ML estimates for materials that may not exist (not simulated directly).

Calculations on the (010) surface of Lu5Ge4 in Cmce with ML-RPBE yield a CO adsorption energy (RPBE) of -1.57 eV.
Calculations on Pd₁₅Bi₃Ga₉Zr₂Li₉ in P1, triclinic with ML-r2SCAN meta-GGA yield a predicted bandgap energy of 0.00 eV.
Calculations on ZrGe on top of GaN (0001) with ML-r2SCAN meta-GGA yield an interface energy of 0.85 J/m^2.
With ML-r2SCAN+rVV10, we obtain for KF (100) [Fm3̄m]/ZnAl₂O₄ (110) [Fd3̄m] (remark: this method failed a lab check) an ideal work of separation (W_sep) of 0.73 J/m^2.